# ML estimates for known or invented materials (not first-principles results)

Within ML-r²SCAN, amorphous SiO2/HfO2 with an oxide layer of 50% Sm and 50% Ge (remark: a learned potential made the glass; this method failed a lab check; the HfO2 is largely crystalline) is found to have a Vt shift of -0.264 V.
K2Na4NbAs3O (C2/c) was studied in ML-r²SCAN, where its high-frequency dielectric constant ε∞ (r2SCAN) equals 5.15.
Within ML-r²SCAN, VIr3In2 (P4/mmm) is found to have an estimated band gap of 0.00 eV.
Within an ML model of a learned potential, a-Al₀.₄₂Si₀.₃₅Sr₀.₁₇Y₀.₀₆Ox is found to have a mass density (ρ) of 3.08 g/cm^3.
Within ML-r2SCAN+rVV10, Pmmn RuB₂(100) on top of R-3m GeSb₂Te₄(0001) (remark: this method failed a lab check) is found to have a W_sep of 0.94 J m-2.
Within ML-r²SCAN, Mg2ZnN2 (I4/mmm) (at 300 K) is found to have a kL (no isotope scattering) of 22.6 W/(m K).
NiN₂F₁₂ (R-3) was studied in ML-optB86b-vdW, where its E_f equals -0.96 eV/atom.
Within ML-HSE06 + SOC, AlSb/MgSe₀.₉₃₇₅Te₀.₀₆₂₅, coherently strained to (110)-oriented AlP (remark: this method failed a lab check) is found to have a conduction band step from the first layer to the second layer of 0.29 eV.
Within ML-DD-r2SCANH with spin-orbit coupling, Y₃TeBr₃Cl₄ (P3m1) is found to have an estimated band gap of 4.69 eV.
Within ML-r2SCAN+rVV10, Fm-3m Ni(111) on top of R-3m Bi₂Te₂Se(0001) (remark: this method failed a lab check) is found to have a W_sep of 1.29 J m-2.
Within ML-r²SCAN, Mo3N (P6322) is found to have an electron-phonon resistivity at 300 K of 52 micro-ohm cm.
Within ML-r2SCAN+rVV10, monolayer TiS₃ in contact with RhTe₂ is found to have an energy per unit area to separate the interface into unrelaxed slabs of 0.33 J m-2.
Pnma PbBr₂(100) on top of I4₁/a BaWO₄(001) was studied in ML-r2SCAN+rVV10 (remark: this method failed a lab check), where its W_sep equals 0.42 J m-2.
The interchange of one Ca atom and one Rh atom in Ca₂La₂Rh₃ (R-3m) (charge: 0) was studied in ML-r²SCAN, where its defect formation energy E_form of a closely spaced antisite pair equals 2.26 eV.
RhGa3 (Cmce) was studied in ML-r2SCAN+rVV10, where its incompressibility equals 123 GPa.
a P-3m1 MgI₂(0001)/Fm-3m MgO(100) stack, lattice match 2 was studied in ML-r2SCAN+rVV10 with HSE06 band edges, where its valence band step from the substrate to the film equals -0.46 eV.
Ba₃WO₆ (R3) was studied in ML-HSE06 (remark: without LO-TO splitting), where its maximum zone-center phonon frequency (no LO-TO splitting) equals 781 cm-1.
Within ML-r2SCAN+rVV10, P-6m2 LiPd(0001) on Cmc21 Bi2SiO5(110) (remark: this method failed a lab check) is found to have a W_sep of 2.05 J m-2.
Tl₂ThTe₃ (Aea2) was studied in ML-HSE06, where its estimated band gap equals 1.51 eV.
Within ML-r²SCAN, SrFe₂AsP(102) (I4mm) is found to have a γ_surf of 0.88 J m-2.
Within ML-r2SCAN+rVV10, MgAl₂Se₂S₂ (P-1) is found to have an incompressibility of 35.1 GPa.
FrYTe₂ (R-3m) (T = 300 K) was studied in ML-r2SCAN+rVV10, where its kL (no isotope scattering) equals 2.14 W/(m K).
a Fm-3m BaF₂(110)/Fd-3m Ge(100) stack was studied in ML-r2SCAN+rVV10 with HSE06 band edges, where its valence band step from the substrate to the film equals -5.88 eV.
Within ML-r2SCAN+U, CoPO₄·H₂O (C2/c) is found to have an E_f of -1.65 eV/atom.
Within ML-r2SCAN+rVV10, monolayer BiOCl in contact with In(101) is found to have an energy per unit area to separate the interface into unrelaxed slabs of 0.29 J m-2.
a-Ti₀.₅₆Pb₀.₄₄Ox was studied in ML-r2SCAN+rVV10 (remark: a learned potential made the glass), where its mass density (ρ) equals 6.26 g/cm^3.
Within an ML model of the study of adsorption in HSE06 (starting from r2SCAN's structures), Pd₂Lu₄O₁₃(010) (P-1) is found to have a ΔE_Cl* (HSE06) of 0.26 eV.
β-Al₁.₅Ga₀.₅O₃/β-AlIn₀.₅Ga₀.₅O₃, coherently strained to (001)-oriented β-Al₀.₅Ga₁.₅O₃ was studied in an ML model of a dielectric-dependent hybrid + SOC (remark: this method failed a lab check), where its conduction band step from the first layer to the second layer equals -1.23 eV.
Within ML-r2SCAN+rVV10, monolayer GaS in contact with HfTe₂ is found to have an energy per unit area to separate the interface into unrelaxed slabs of 0.22 J m-2.
SrNbO3 (Pm-3m) was studied in ML-r2SCAN, from the Fermi surface, where its average plasma frequency equals 4.98 eV.
Ca₃Mg₄Rh₄(001) (Immm) was studied in ML-RPBE, where its *CH₃ adsorption energy ΔE from RPBE equals 0.56 eV.
NdSb₃O₉ (P3m1) was studied in ML-HSE06, where its optical permittivity ε_opt equals 3.66.